ML-r2SCAN+rVV10 gives amorphous Ta2O5-doped TeO2 (22 mol% Ta2O5) (remark: a learned potential made the glass) a formation energy per atom of -1.85 eV per atom.

ML-DFT (r2SCAN) predicts that AuCu2Ir6 (Amm2) has a K0 of 280 GPa.

ML-DFT (r2SCAN) predicts that Zn2HfZrN4 (R-3m) has a r2SCAN-calculated ε_inf of 8.1.

ML-DFT (r2SCAN) predicts that paired Mg-on-Pd and Pd-on-Mg antisites in Mg2Pd9Sn (I4mm) (charge: 0) has a site-exchange energy for two neighboring atoms of 0.16 eV.

ML-r2SCAN+rVV10 with HSE06 band edges gives the L12 ScRh3(111)/rhombohedral BaGeF6(11-20) contact (remark: this method failed a lab check) an Ec − EF at the interface of 1.59 eV.

ML-DFT (r2SCAN) gives the HfP2(101) surface (P4/nmm) an E_surf of 1.05 J m-2.

ML-hybrid DFT (HSE06) gives F substituting for S in RbYS2 (R-3m) (remark: further charges may be stable) a (+/0) charge transition level above the VBM of 3.24 eV.

ML-r2SCAN and r2SCAN+rVV10 predicts that LiCl2 (I4_1/a) has a static εr of 11.5.

ML-r2SCAN+rVV10 gives a-As6Se37Te57 (remark: a learned potential made the glass) a modulus of elasticity of 17.1 GPa.

ML-PBEsol + spin-orbit coupling gives PtLiSn (I4/mmm) an intrinsic resistivity at 300 K of 15.0 micro-ohm cm.

ML-r2SCAN+rVV10 gives a-Ta0.8Ge0.13Ga0.07O2.365 (remark: a learned potential made the glass) a density (d) of 6.92 g/cm^3.

an ML model of the study of adsorption in HSE06+D4 (starting from r2SCAN's structures) gives the (101) surface of K2CuZnF6 (P4/mmm) an energy change on oxygen adsorption using the HSE06 hybrid functional with Grimme's D4 dispersion of 3.23 eV.

ML-hybrid DFT (HSE06) gives Mn substituting for Zr in Zr3O3N2 (Cm) (remark: further charges may be stable) a (0/-) charge transition level above the VBM of 1.25 eV.

ML-HSE06 + spin-orbit coupling predicts that the In0.875Ga0.125As0.8125P0.1875/In0.6875Ga0.3125As0.5P0.5 interface (substrate: InP(001)) (remark: this method failed a lab check) has an Ec(second layer) - Ec(first layer) of 0.21 eV.

ML-r2SCAN+rVV10 with HSE06 band edges predicts that the tetragonal TlInSe2(110)/orthorhombic BaTiO3(010) heterojunction has an Ev(film) - Ev(substrate) of 2.46 eV.

ML-r2SCAN with hybrid band edges gives the InGaAs2/Y0.6Er0.4O1.5 interface (remark: a learned potential made the glass; this method failed a lab check; 4f levels left out) a conduction-band offset ΔEc (barrier for electrons) of 2.54 eV.

ML-r2SCAN with HSE06 band edges gives S on Se's site in Ca5SeS4 (C2/m) (in the growth that favours it most) (remark: further charges may be stable) a defect formation energy E^f for a mid-gap Fermi level of -0.11 eV.

ML-r2SCAN+rVV10 predicts that C10H16Br2N2Ni (P-1) has a ΔEf of -0.16 eV per atom.

ML-DFT (r2SCAN) predicts that crystalline BiN on amorphous Al2O3 (remark: a learned potential made the glass; this method failed a lab check) has a metal gate effective work function of 4.11 eV.

ML-hybrid DFT (HSE06) predicts that Tm substituting for K in K4ZnAs2 (R-3m) (remark: further charges may be stable; 4f levels left out) has a (+/0) charge transition level above the VBM of 1.28 eV.

ML-r2SCAN+rVV10 with HSE06 band edges gives the cubic CoSi(100)/cuprite Cu2O(110) contact (remark: this method failed a lab check) an Ec − EF at the interface of 0.94 eV.

ML-r2SCAN with HSE06 band edges predicts that HfIr3 on α-Ga2O3(0001) (remark: this method failed a lab check) has an Ec − EF at the interface of 0.57 eV.

ML-r2SCAN+rVV10 predicts that Cs2NaScP2 (Ibam) has an effective mass of electrons of 0.84 m₀.

ML-DFT (r2SCAN) gives the Ag3In(102) surface (Pmmn) an adsorption energy E_ads of H at the r2SCAN level of 0.17 eV.

ML-DD-RSH-CAM with spin-orbit coupling gives CsCdPuTe3 (Cmcm) an estimated band gap of 1.91 eV.

ML-DFT (r2SCAN) gives a dilute solid solution of tungsten in face-centered tetragonal In a solution enthalpy referenced to the pure solute element of 3.10 eV.

ML-DFT (r2SCAN) gives NaTiSi2O6 (P4_2/mbc) an optical permittivity ε_opt of 3.19.

ML-RPBE gives the (0001) surface of Zr2Zn3Sn (P63/mmc) a RPBE-calculated adsorption energy E_ads for OH of -1.47 eV.

ML-hybrid DFT (HSE06) predicts that La2MgPtO6 (P21/c) has an optical permittivity ε_opt of 4.68.

ML-r2SCAN+U and HSE06 gives Ba2RaCr2O7 (R-3c) an optical permittivity ε_opt of 4.58.

an ML model of the study of a defect (r2SCAN, against HSE06's band edges) gives a native O interstitial in Bi2Sn2O7 (C2/m) (remark: further charges may be stable) an E_form (mid-gap Fermi level, growth conditions favoring the defect) of 0.88 eV.

ML-r2SCAN+rVV10 gives a-ZnO-Ga2O3 (29 mol% Ga2O3, balance ZnO) (remark: a learned potential made the glass) a density (d) of 5.31 g/cm^3.